This document contains no calculations or measurements, only machine-learned estimates of what each named method would give. Some random noise has been added.

Estimated HSE06 puts the association energy (energy released on pairing, with all species neutral) for interstitial Na in the first coordination shell of the Br_N substitutional defect in bulk hexagonal BN at 1.0 eV.
The predicted binding energy (drop in energy from two distant neutral defects to one neutral pair) for a pair of adjacent defects in SiGe comprising a single Cu atom replacing Si and substitutional N on the Si site, using estimated HSE06, is 1.1 eV.
For interstitial F located at the Si(001)/amorphous Zr0.6Tm0.4O1.54N0.17 boundary (remark: an idealized interface; a learned potential made the glass), the interfacial segregation energy (energy at the preferred interface site, taking the semiconductor interior as zero) at the estimated r2SCAN level of theory is -3.7 eV.
For Mn at an interstitial site at the plane of contact between ZrGe and SiGe(110) (remark: an idealized interface), the estimated r2SCAN dopant segregation energy (best interface site relative to the semiconductor interior, negative if the interface is preferred) is -2.6 eV.
For the O monovacancy paired with Ni at an interstitial site at nearest-neighbour distance in quartz-type GeO2, estimated HSE06 gives the neutral-pair binding energy (positive when the pair is more stable than its separate neutral parts) as 2.5 eV.
According to estimated HSE06, the association energy (energy released on pairing, with all species neutral) for the nearest-neighbour pair of interstitial Nb and substitutional Na on the Si site in SiGe, ordered as zinc blende (the real alloy is random) equals 2.54 eV.
Based on estimated r2SCAN, the interfacial work of separation for W(110) on Si-ended FeSi-type CoSi(111) with 1.0e15 atoms/cm² of B trapped beneath the film (remark: not checked against measurements) is estimated at 3.6 J/m2.
Estimated r2SCAN predicts the best-site segregation energy for the Y2C/Si(001) heterointerface hosting interstitial Cr (remark: an idealized interface) to be -2.0 eV.
